At the ML-r2SCAN+U level, a neutral vacancy on the oxygen sublattice (VO) in HfFeMnO₄ (No. 62) (O-rich) shows an E_f of 5.78 eV. At the ML-r2SCAN level, Sc₉Zr₅Tm₆Se₁₀ (No. 15) shows a plasma frequency of 1.67 eV.